At the ML-r2SCAN+rVV10 level, Co(10-10)/ML MoS2 shows a work per unit area to rigidly separate the interface of 1.35 J/m^2. According to ML-r2SCAN+rVV10, Cr(110)/ML HfS2 has a work per unit area to rigidly separate the interface of 2.41 J/m^2. At the ML-r2SCAN+rVV10 level, PdTe2/ML GaSe shows a work per unit area to rigidly separate the interface of 0.25 J/m^2. At the ML-r2SCAN+rVV10 level, VN(100)/ML phosphorene shows a work per unit area to rigidly separate the interface of 0.83 J/m^2. According to ML-r2SCAN+rVV10, CoSi2(110)/ML SnSe has a work per unit area to rigidly separate the interface of 1.60 J/m^2. At the ML-r2SCAN+rVV10 level, monolayer TiS3 on Y(0001) shows a work per unit area to rigidly separate the interface of 6.11 J/m^2. At the ML-r2SCAN+rVV10 level, W(110)/ML α-In2Se3 (octahedral In down) shows a work per unit area to rigidly separate the interface of 5.17 J/m^2. According to ML-r2SCAN+rVV10, monolayer BiOI on VS2 has a work per unit area to rigidly separate the interface of 0.26 J/m^2. According to ML-r2SCAN+rVV10, monolayer MoS2 on Ta(100) has a work per unit area to rigidly separate the interface of 3.34 J/m^2. At the ML-r2SCAN+rVV10 level, NbC(100)/ML antimonene shows a work per unit area to rigidly separate the interface of 0.76 J/m^2. At the ML-r2SCAN+rVV10 level, ZrSiS/ML SnSe shows a work per unit area to rigidly separate the interface of 0.39 J/m^2. According to ML-r2SCAN+rVV10, monolayer PtS2 on Fe(110) has a work per unit area to rigidly separate the interface of 2.03 J/m^2. According to ML-r2SCAN+rVV10, NiSi2(111)/ML BiOCl has a work per unit area to rigidly separate the interface of 0.25 J/m^2. At the ML-r2SCAN+rVV10 level, TaC(100)/ML PtTe2 shows a work per unit area to rigidly separate the interface of 0.96 J/m^2. At the ML-r2SCAN+rVV10 level, TiN(100)/ML HfSe2 shows a work per unit area to rigidly separate the interface of 0.90 J/m^2. According to ML-r2SCAN+rVV10, RuO2(110)/ML WSe2 has a work per unit area to rigidly separate the interface of 0.42 J/m^2. At the ML-r2SCAN+rVV10 level, TiS2/ML PbI2 shows a work per unit area to rigidly separate the interface of 0.20 J/m^2. According to ML-r2SCAN+rVV10, monolayer ZrS2 on In(001) has a work per unit area to rigidly separate the interface of 0.53 J/m^2. At the ML-r2SCAN+rVV10 level, monolayer PbI2 on Ca2N shows a work per unit area to rigidly separate the interface of 2.64 J/m^2. According to ML-r2SCAN+rVV10, monolayer GaS on Zn(10-10) has a work per unit area to rigidly separate the interface of 0.31 J/m^2. At the ML-r2SCAN+rVV10 level, HfN(100)/ML Bi2Te3 shows a work per unit area to rigidly separate the interface of 1.39 J/m^2. At the ML-r2SCAN+rVV10 level, TiN(100)/ML SnS shows a work per unit area to rigidly separate the interface of 0.74 J/m^2. At the ML-r2SCAN+rVV10 level, Mg(0001)/ML WSi2N4 shows a work per unit area to rigidly separate the interface of 0.21 J/m^2. According to ML-r2SCAN+rVV10, TiN(100)/ML MoSe2 has a work per unit area to rigidly separate the interface of 0.73 J/m^2. At the ML-r2SCAN+rVV10 level, Cu3Au(111)/ML GaSe shows a work per unit area to rigidly separate the interface of 0.56 J/m^2. According to ML-r2SCAN+rVV10, Zn(0001)/ML SnS2 has a work per unit area to rigidly separate the interface of 0.52 J/m^2. According to ML-r2SCAN+rVV10, HfN(100)/ML MoS2 has a work per unit area to rigidly separate the interface of 1.52 J/m^2. According to ML-r2SCAN+rVV10, Zn(10-10)/ML BiOI has a work per unit area to rigidly separate the interface of 0.30 J/m^2. At the ML-r2SCAN+rVV10 level, Os(0001)/ML SnS2 shows a work per unit area to rigidly separate the interface of 5.95 J/m^2. According to ML-r2SCAN+rVV10, monolayer ZrSe3 on NiTe2 has a work per unit area to rigidly separate the interface of 0.35 J/m^2. At the ML-r2SCAN+rVV10 level, Ti(0001)/ML SnO shows a work per unit area to rigidly separate the interface of 1.74 J/m^2.